Estimated by a model fitted to DFT

Task: estimate the ML-estimated HSE result for the oxygen–zinc complex ($\mathrm{O_{Ge}}$–$\mathrm{Zn_{Ge}}$) in diamond-cubic germanium (Fd$\bar{3}$m).
Answer: pairing energy (energy cost of separating the pair) for Fermi energy at the valence band edge 1.98 eV